Estimates, from a fitted model

For each compound: ML-estimated compression modulus [GPa]; ML-estimated Debye temperature [K]; ML-estimated thermal conductivity [W/(m K)]
Li3CoAs2: 48 329 2.9
Na2RuS4 (P-62m): 26 237 2.0
Sc2Ir2O7: 220 448 6.7
BaCa2MgSi2: 41 325 1.7
Fe8Hf3V: 180 386 12
Ca2SrAs2: 38 267 3.4
Ti8Co (I4/mmm): 110 346 10
Ti3NiC: 170 511 16